Approximate values from a learned model for known or invented materials (not first-principles results):

Calculations on BGeO$_5$Sc (P6$_3$/mmc, hexagonal) (temperature: 300 K) with ML-DFT (r2SCAN) yield a κ$_{lat}$ without phonon-isotope scattering of 14.3 W/m·K. With ML-DFT (r2SCAN), we obtain for Pd$_6$Sn$_5$ (1 0 -1) (C2/c, monoclinic) a surface energy γ of 1.02 J m⁻². Calculations on BeGeMgO$_4$ (Pnma, orthorhombic) with ML-r2SCAN+U and HSE06 yield an ε(0) of 7.3. Calculations on the $\mathrm{Vac_{Zn}}$ (q = 0) defect in Hf$_{12}$Sr$_2$Zn$_7$ (P-6, hexagonal) (under zinc-rich conditions) with ML-DFT (r2SCAN) yield a formation energy of 1.90 eV. Calculations on the Ag(111) (Fm-3m)/SiO$_2$(100) (I-42d) contact with ML-r2SCAN+rVV10 with HSE06 band edges (remark: this method failed a lab check) yield a Schottky barrier height for electrons of 3.51 eV. With ML-r2SCAN+rVV10, we obtain for Ca9Cd2Sn3Hg6Br40 (R-3m) an enthalpy of formation of -1.42 eV per atom. Calculations on INbTe$_3$ (P-1, triclinic) with ML-r2SCAN+rVV10 yield an enthalpy of formation of -0.43 eV per atom. With ML-DFT (r2SCAN), we obtain for GeN$_2$Sr$_2$ (C2/m, monoclinic) an incompressibility of 62 GPa.